Q: What does ML-DFT-r2SCAN give for Ga2TiS5 (Pnma)?
A: The total IR intensity is 4251 km/mol.

Q: What does ML-DFT-r2SCAN give for Sc4Ru2PdAg (R-3m)?
A: The real part ε1 of the complex permittivity for 633 nm light is -3.3.

Task: estimate the ML-r2SCAN+U result for NiMo2O7 (Pc).
Answer: magnetic energy difference ΔE = E_other − EFM (lowest-energy other order) -5 meV per magnetic atom

Task: estimate the ML-r2SCAN+rVV10 result for Bi3Se2Te2 (C2/m).
Answer: position of the reflectivity dip 648 nm